Values estimated by a neural network

Calculations on cobalt dissolved at low concentration in alpha-Al with ML-r2SCAN yield a heat of solution from its element of -0.71 eV.
Calculations on Sc$_{3}$Ru$_{3}$Ge$_{2}$B [P-43m, #215] with ML-r2SCAN yield a plasma frequency of 2.67 eV.
Calculations on ScGaHfO5 [C2/c] with ML-HSE06 yield a predicted band gap of 5.69 eV.
With ML-r2SCAN, we obtain for amorphous Ge-Se-Te-Si (20 at.% Se, 14 at.% Te and 12 at.% Si, balance Ge) (remark: a learned potential made the glass) a static dielectric constant of 19.7.
With ML-r2SCAN+rVV10, we obtain for Sn(PF$_{6}$)F (-111) [P1, #1] an ionization energy of 8.30 eV.
With ML-r2SCAN, we obtain for a neutral O-site vacancy in InGaO$_{3}$ [P6$_{3}$/mmc, #194] (O-rich) a formation energy of 4.57 eV.
Calculations on Sc2Mg3Si3 [P63/mcm] with ML-r2SCAN, quasi-harmonic to first order yield a mean linear thermal expansion at 300 K by r2SCAN of 13.0 10⁻⁶/K.
With ML-PBEsol, we obtain for CaTi$_{3}$N$_{4}$ [Pm-3m, #221] a shear modulus of 177 GPa.
With ML-r2SCAN, we obtain for scandium dissolved at low concentration in omega-Hf a heat of solution from its element of 0.03 eV.
Calculations on amorphous Si13Se87 with an ML model of a learned potential yield a density of 3.70 g/cm³.
With ML-r2SCAN+rVV10 with HSE06 band edges, we obtain for Al3Sc(111) on NaTaO3(010) (orthorhombic perovskite structure) an electron barrier of 0.08 eV.
Calculations on P63/mmc MoS2(0001) on R-3m Bi2Te2Se(0001), fit 2 with ML-r2SCAN+rVV10 with HSE06 band edges yield a valence offset (film less substrate) of -0.31 eV.
With ML-r2SCAN with hybrid band edges, we obtain for a-Ga$_{2}$O$_{3}$/Si$_{3}$Ge (remark: a learned potential made the glass; this method failed a lab check) an electron barrier of -0.42 eV.
With ML-HSE06 with spin–orbit coupling, we obtain for Al$_{0.5625}$Ga$_{0.4375}$As$_{0.375}$P$_{0.625}$/Ga$_{0.4375}$In$_{0.5625}$As grown on GaAs(001) (remark: this method failed a lab check) an electron barrier from the first layer into the second of -0.46 eV.
With ML-r2SCAN, we obtain for a-Al$_{2}$O$_{3}$ with a crystalline Au$_{3}$Ni overlayer (remark: a learned potential made the glass; this method failed a lab check) an effective work function of 5.15 eV.
With ML-r2SCAN with HSE06's shift, we obtain for amorphous Mg50La31Ta12Si7 oxide (remark: a learned potential made the glass; this method failed a lab check) a predicted Tauc gap of 5.28 eV.
Calculations on the CaSe(100) [Fm-3m]/Rb$_{2}$PtS$_{2}$(001) [Immm] heterointerface, coincidence cell 2 with ML-r2SCAN+rVV10 with HSE06 band edges yield a valence offset (film less substrate) of -2.02 eV.
Calculations on NH$_{4}$B$_{3}$O$_{5}$ [P-1, #2] with ML-r2SCAN yield a mean lattice thermal conductivity with one isotope of each element at 300 K by the Boltzmann equation in r2SCAN of 5.2 W/(m K).
Calculations on Sr$_{3}$ZnIr$_{2}$O$_{9}$ [P6$_{3}$/mmc, #194] with ML-r2SCAN (remark: without LO-TO splitting) yield a highest zone-center phonon frequency of 765 cm-1.
Calculations on a neutral Fe vacancy in Fe2Zn6Cu [Fmmm] (Fe-rich) with ML-r2SCAN yield a formation energy of 0.69 eV.
Calculations on a-HfO$_{2}$ with a LuLa overlayer, interfacial oxygen 2 nm⁻² with ML-r2SCAN (remark: a learned potential made the glass) yield a unrelaxed work of separation of 3.90 J/m².
With ML-r2SCAN, we obtain for the (112) surface of Hf2Co2Ir2GaAl [P-4m2] a surface energy of 2.18 J/m2.
Calculations on In$_{2}$Pb$_{2}$Ni$_{3}$ [C2/m, #12] with ML-r2SCAN yield a phonon-limited resistivity at 300 K of 21.1 μΩ cm.
Calculations on a CoSi$_{2}$(110) [Fm-3m]/CdAs$_{2}$(100) [I4$_{1}$22] junction, coincidence cell 2 with ML-r2SCAN+rVV10 (remark: this method failed a lab check) yield a work of separation of 1.43 J/m².
With ML-r2SCAN with hybrid band edges, we obtain for a-Ga$_{2}$Hf$_{2}$O$_{7}$/Si (remark: a learned potential made the glass; this method failed a lab check) an electron barrier of 0.71 eV.
With ML-HSE06, we obtain for BaSr$_{7}$Cu$_{4}$Ir$_{4}$O$_{24}$ [Cm, #8] a predicted band gap of 1.19 eV.
Calculations on the (112) surface of BaAuIn2Ge [I4mm] with ML-RPBE yield an adsorption energy of H by RPBE of -0.01 eV.
With ML-r2SCAN+rVV10, we obtain for C9H10CeNO12 [P-1] a predicted band gap of 0.44 eV.
With ML-r2SCAN, we obtain for weberite-type Na$_{2}$MgScF$_{7}$ (130) (from the bulk band edges) an ionization energy of 8.90 eV.
With ML-r2SCAN+rVV10, we obtain for amorphous Nb-Ta-O (cation ratio Nb:Ta = 70:30) (remark: a learned potential made the glass) a density of 5.05 g/cm³.
Calculations on the (010) surface of Bi2S3 [C2/m] (from the bulk band edges) with ML-r2SCAN yield an ionization energy of 5.60 eV.
With ML-r2SCAN, we obtain for CaPd$_{2}$In$_{2}$ (100) [P4/nmm, #129] a work function of 3.89 eV.